Learned estimates of DFT results for real and hypothetical materials.

Formula; Symmetry; Functional; Result
orthorhombic Al6 Ru1 Zn5; Immm, no. 71; ML-DFT-r2SCAN; lowest plasmon energy 16.0 eV
Mg3PtIn5; P-62m; ML-DFT-r2SCAN; resistivity–mean free path product along the worst axis 15.7 ×10⁻¹⁶ Ω m²
ZnPHCl2; P-1; ML-r2SCAN+rVV10; density ρ 2.60 g/cm^3
monoclinic Ga2 In6 Sn1; C2/m, no. 12; ML-DFT-r2SCAN; resistivity–mean free path product along the worst axis 11.9 ×10⁻¹⁶ Ω m²
orthorhombic Ca1 Ga4 O7; Pmn2_1, no. 31; ML-DFT-r2SCAN; electron Fröhlich coupling constant 2.57
La8Al3PdRuPt3; C2; ML-DFT-r2SCAN; small-sphere absorption in water over the 400–700 nm range 18.4 μm²/μm³
tetragonal Cs2 H6 N3 Na1; P4_2/m, no. 84; ML-r2SCAN shifted to the HSE06 gap; direct absorption edge (α = 10 μm⁻¹) 5.22 eV
SrNiF4; P-1; ML-r2SCAN+U shifted to the HSE06 gap; direct absorption edge (α = 10 μm⁻¹) 7.18 eV
hexagonal As1 Pa1 Pt1; P6_3mc, no. 186; ML-DFT-r2SCAN; S-wave velocity VS 1.80 km/s
Sc5Ir6Sn; Immm; ML-DFT-r2SCAN; DOS(EF) 0.307 per eV per atom
BIrF7; P21/c; ML-DFT-r2SCAN; energy offset of the next same-spin conduction band 0.00 eV
tetragonal Ba3 Ge1 S5; I4/mcm, no. 140; ML-r2SCAN+rVV10; vibrational contribution to the free energy at 100 K 24.4 meV per atom
orthorhombic Au5 Cu1 Zn2; Pbam, no. 55; ML-DFT-r2SCAN; interband ε2 averaged over 800–2500 nm 22.8
tetragonal tristrontium aluminate(101); I4/mmm, no. 139; ML-r2SCAN+U; estimated band gap energy at the crystal face 2.60 eV
orthorhombic Ag1 Ge2 I6 K1; Pmm2, no. 25; ML-r2SCAN+rVV10; effective hole mass for density of states calculations 0.59 mₑ
orthorhombic Hf1 O20 Sn3 Sr12; Pmm2, no. 25; ML-r2SCAN+U; estimated smallest direct gap 2.99 eV